Machine-learning estimates, not calculations

ZrSiO4 in I41/amd, Sc in place of one Zr atom beside substitutional Ba on the Si sublattice / ML-estimated HSE06 / binding energy of the complex formed via Ba_Si(+2) + Sc_Zr(-1) → Ba_Si–Sc_Zr(+1): 1.09 eV
4H-SiC, S on C's site next to Sn on Si's site / ML-predicted HSE06 / charge-conserving binding energy for S_C(0) + Sn_Si(0) → S_C–Sn_Si(0): 0.12 eV
zinc-blende GaAs in F-43m, Ti on Ga's site next to interstitial F / estimated HSE06 / binding energy when E_F lies at the conduction band's bottom: 0.29 eV
wurtzite GaN in P63mc, Li_i defect with a single Ga interstitial as its nearest neighbour / surrogate HSE06 / reaction energy gain for Ga_i(+3) + Li_i(+1) → Ga_i–Li_i(+4): -1.02 eV
α-Al2O3, 1NN complex of F at an interstitial site with Zr occupying one Al site / surrogate HSE06 / binding energy in the neutral charge state: 5.47 eV
bixbyite In2O3 in Ia-3, Fe_In-Sc_In complex / ML-HSE06 / complex binding energy, Fe_In(0) + Sc_In(0) → Fe_In–Sc_In(0): 0.04 eV
alpha-SnO in P4/nmm, Si on Sn's site next to interstitial H / ML-estimated HSE06 / neutral binding energy: 0.44 eV
quartz-type GeO2, Li on Ge's site next to Se on O's site / estimated HSE06 / binding energy of the -2 complex: 2.1 eV